TiSe (P-6m2), selenium diffusion via vacancies, path: the easiest; ML-r2SCAN on a learned potential's paths; migration barrier: 2.90 eV
junction between AlAs and Al0.25In0.75As, pseudomorphic on GaAs(001); ML-HSE06 + spin-orbit coupling (remark: this method failed a lab check); electron barrier from the first layer into the second: -0.37 eV
SrTlSi(11-22) slab (P-6m2); ML-DFT (PBEsol); surface energy: 0.56 J/m2
ZnFe2Si3Ni3 (P-4m2); ML-DFT (r2SCAN); bulk modulus: 170 GPa
Cs3Sb2P3O12 (P21/c); ML-r2SCAN+rVV10; mean electron effective mass: 2.32 m_e
Ba2HoRuO6 (P-1), (01-2) surface; ML-DFT (r2SCAN) (remark: 4f levels left out); ionization energy: 4.51 eV
Ba4Nb5GeP4 (I41/amd); ML-DFT (r2SCAN); plasma frequency: 2.15 eV
amorphous C85H15 at 2.639 g/cm³; ML-r2SCAN+rVV10 (remark: a learned potential made the glass); formation energy: 0.50 eV/atom
amorphous Ge17Sb6Se77; ML-r2SCAN+rVV10 (remark: a learned potential made the glass); Young's modulus: 13.7 GPa
ZrS3 monolayer contacted by 1T-TaSe2; ML-r2SCAN+rVV10 with HSE06 band edges (remark: this method failed a lab check); electron barrier: 0.42 eV
In0.375Ga0.625As/AlAs on InP(001); ML-HSE06 + spin-orbit coupling (remark: this method failed a lab check); electron barrier from the first layer into the second: 0.60 eV
HfO(SeO3) (C2/c); ML-hybrid DFT (HSE06); static dielectric constant: 12.8
ZnFe4GeB2 (P4/mbm), (201) surface; ML-RPBE; adsorption energy of OH by RPBE: -0.40 eV
YRhS3 (Pnma); ML-hybrid DFT (HSE06); predicted band gap: 1.44 eV
Ba2GeO4 (P21/c), K_{Ba} defect; ML-DD-RSH-CAM (remark: further charges may be stable); transition level above valence band (0/-1): 2.20 eV
amorphous As54P4In9Te33; ML-r2SCAN with HSE06's shift (remark: a learned potential made the glass; this method failed a lab check); predicted Tauc gap: 0.67 eV